Properties predicted by machine learning.

We ran ML-r2SCAN on non-crystalline Ni–Co–Al–B (36 at.% Ni, 31 at.% Co, 12 at.% Al and 21 at.% B) (remark: a learned potential made the glass) and found that its per-atom formation energy is -0.13 eV per atom.

When Na2IrO3 (Cmc21) is calculated with ML-DD-r²SCANH with spin-orbit coupling, the predicted band gap is 2.70 eV.

When the (010) surface of Ba2ErF7 (P21/c) (from the bulk band edges) is calculated with ML-HSE06 (remark: 4f levels left out), the VBM depth below vacuum is 9.37 eV.

We ran ML-r²SCAN+rVV10 on amorphous Lu60Y24Zr13Si3 oxide (remark: a learned potential made the glass) and found that its Young's modulus E is 119 GPa.

When tetragonal NbGa3(001) on top of hexagonal WC(11-20) is calculated with ML-r²SCAN+rVV10 (remark: this method failed a lab check), the work of separation is 4.08 J/m².

When K3Fe2F9 (P63/mmc) is calculated with ML-r²SCAN+U (remark: without LO-TO splitting), the top zone-centre optical mode is 600 1/cm.

When F on O's site in K4(O2)6Br (Im-3) is calculated with ML-HSE06 (remark: further charges may be stable), the E(+/0) - E_VBM is 0.53 eV.

When tetragonal Nb5Si3(110) on top of cubic SrTiO3(100) is calculated with ML-r²SCAN+rVV10 (remark: this method failed a lab check), the work of separation is 2.57 J/m².

When the H-terminated diamond(110)–YSb interface is calculated with ML-r²SCAN with HSE06 band edges (remark: this method failed a lab check), the n-type Schottky barrier is 4.23 eV.

We ran ML-r2SCAN on the Cd2SeTe(110)–HfNi2Ga interface and found that its energy per unit interface area is 0.43 J/m².

When the (20-1) facet of InGaSn3 (P21/m) is calculated with ML-r2SCAN, the workfunction is 4.14 eV.

We ran ML-r²SCAN and r²SCAN+rVV10 on B2AsPO6 (Cmcm) and found that its optical permittivity ε_opt is 3.01.

When the PbZr0.25Ti0.75O3/La0.5Bi0.5Al0.25Lu0.75O3 interface grown on SrHf0.25Ti0.75O3(001) is calculated with an ML model of a dielectric-dependent hybrid with spin–orbit coupling (remark: this method failed a lab check), the valence band step from La0.5Bi0.5Al0.25Lu0.75O3 to PbZr0.25Ti0.75O3 is -0.01 eV.

When the dilute limit of Ag doping in Zr (P63/mmc) is calculated with ML-r2SCAN, the solution enthalpy referenced to the pure solute element is 0.29 eV.

When V4Fe3B6Ir2S6O18 (I4/mmm) is calculated with ML-HSE06, the optical permittivity ε_opt is 5.19.

When Si0.8125Ge0.1875/GaP0.625Sb0.375 on Si(110) is calculated with ML-HSE06 with spin–orbit coupling (remark: this method failed a lab check), the conduction band step from Si0.8125Ge0.1875 to GaP0.625Sb0.375 is 0.08 eV.

We ran ML-r²SCAN+U+rVV10 on the (010) facet of FeMoO4 (P2/c) and found that its VBM depth below vacuum is 5.40 eV.

When Ti5Ge3 on H-terminated diamond(110) is calculated with ML-r²SCAN with HSE06 band edges (remark: this method failed a lab check), the n-type Schottky barrier is 4.91 eV.

When the InGaAs2(001)–WB2 interface is calculated with ML-r²SCAN with HSE06 band edges (remark: this method failed a lab check), the n-type Schottky barrier is -0.15 eV.

When the InP(110)–ErBi interface is calculated with ML-r2SCAN, the energy per unit interface area is -0.26 J/m².

When the GaN/a-Si0.9Sm0.1O1.67N0.19 interface is calculated with ML-r²SCAN with hybrid band edges (remark: a learned potential made the glass; this method failed a lab check; 4f levels left out), the electron injection barrier is 3.56 eV.

We ran ML-r²SCAN+rVV10 on Si0.111C0.852N0.037:H glass (19 at.% H, 2.733 g/cm3) (remark: a learned potential made the glass) and found that its per-atom formation energy is 0.37 eV per atom.

We ran ML-HSE06 on a learned potential's paths on O_i diffusion in wakefieldite (YVO4) (path: the easiest) and found that its migration energy is 0.75 eV.

When SnV2O5 (P1) is calculated with ML-r²SCAN+U, the bulk elastic modulus is 190 GPa.

We ran ML-r2SCAN on Sc/O site exchange in Sc4Ti3Ag3AsO16 (P21/c) (charge: 0) and found that its ΔE for site exchange of a nearby atom pair is 8.81 eV.

We ran ML-r2SCAN on Zr3Ir2PdZn2Al (Amm2) and found that its predicted band gap is 0.00 eV.

When a hafnium interstitial (Hf_i) in Ca2Hf7O16 (R-3) is calculated with ML-HSE06 (remark: further charges may be stable), the E(+/0) - E_VBM is 4.95 eV.

We ran ML-r2SCAN on BaLaIn2Hg2 (Immm) and found that its predicted band gap is 0.00 eV.

When P3Mn2Sn6 (P-1) is calculated with ML-r2SCAN, the rigidity modulus is 22.7 GPa.

When a tellurium-for-oxygen substitution (TeO) in CaPdP2O7 (Imma) is calculated with ML-HSE06 (remark: further charges may be stable), the E(0/−) - E_VBM is 1.81 eV.

We ran ML-DD-RSH-CAM on the sulfur vacancy (VS) in Ag2CdSiTe2S2 (C2) (remark: further charges may be stable) and found that its E(0/−) - E_VBM is 1.45 eV.

When SPTe3 (Pc) is calculated with ML-r²SCAN+rVV10, the effective mass (holes) is 1.03 m_e.